At the ML-r²SCAN level, Rb2Ta3S6 (Cmc21) shows an estimated E_g of 0.00 eV.
According to ML-r2SCAN+U, the AgMnAs2O7(011) surface (P2_1/c, No. 14) (from the bulk band edges) has an ionization energy of 6.99 eV.
At the ML-r²SCAN level, Co3Si8NiAu8 (R3, No. 146) shows an estimated E_g of 0.00 eV.
At the ML-r2SCAN+rVV10 level, a dilute Au solute in Sb (R-3m) shows a ΔH_sol (elemental solute reference) of 0.64 eV.